Estimated by a model fitted to DFT

ML-predicted r2SCAN+rVV10 run on Pm-3m LaPd3(100) covered by Pm-3m ScRh3(100) finished: work of separation W_sep = 3.88 J/m²
ML-predicted r2SCAN+rVV10 run on P4mm BaTiO3(100) covered by Cmcm BaZnOS(010) finished: work of separation W_sep = 0.63 J/m²
ML-predicted r2SCAN+rVV10 run on R-3m Ba3V2O8(0001) covered by P4/mmm Sr2Nb5O9(001) (remark: this method failed a lab check: work of separation) finished: work of separation W_sep = 0.86 J/m²
ML-predicted r2SCAN+rVV10 run on I4/mmm In(001) covered by Pm-3m LaSn3(111) finished: work of separation W_sep = 1.09 J/m²
ML-predicted r2SCAN+rVV10 run on I4/mcm Zr2Si(001) covered by Fm-3m Ag(100) finished: work of separation W_sep = 2.99 J/m²
ML-predicted r2SCAN+rVV10 run on C2/m TaSb2(001) on P4/mbm Hf3Si2(100) finished: work of separation W_sep = 3.53 J/m²
ML-predicted r2SCAN+rVV10 run on Fm-3m Ag(100) covered by P63/mmc AuSn(10-10) finished: work of separation W_sep = 1.59 J/m²
ML-predicted r2SCAN+rVV10 run on P-421c Pd4S(001) covered by Pm-3m TmIn3(100) finished: work of separation W_sep = 3.54 J/m²
ML-predicted r2SCAN+rVV10 run on R-3m B13C2(0001) covered by Pm-3m LaMg(111) finished: work of separation W_sep = 4.33 J/m²
ML-predicted r2SCAN+rVV10 run on P-6m2 LiPd(10-11) covered by P-6m2 MoP(10-11) finished: work of separation W_sep = 2.59 J/m²
ML-predicted r2SCAN+rVV10 run on P42/mnm GeO2(100) covered by P63/mmc AuSn(10-10) (remark: this method failed a lab check: work of separation) finished: work of separation W_sep = 0.61 J/m²
ML-predicted r2SCAN+rVV10 run on Fm-3m Au(100) covered by P21/c MoO2(010) finished: work of separation W_sep = 0.65 J/m²
ML-predicted r2SCAN+rVV10 run on P4/mmm TiAl(110) covered by Im-3m Cr(100) finished: work of separation W_sep = 3.79 J/m²
ML-predicted r2SCAN+rVV10 run on Pmn21 Te2SO7(010) covered by Fm-3m ZrN(100) (remark: this method failed a lab check: work of separation) finished: work of separation W_sep = 1.27 J/m²
ML-predicted r2SCAN+rVV10 run on B-type pentoxide-type Ta2O5(100) covered by AgMg(110) (remark: this method failed a lab check: a work of adhesion's change between two substrates) finished: work of separation W_sep = 1.13 J/m²
ML-predicted r2SCAN+rVV10 run on I-42d CuGaSe2(101) covered by R-3m RbTmO2(10-14) finished: work of separation W_sep = 0.61 J/m²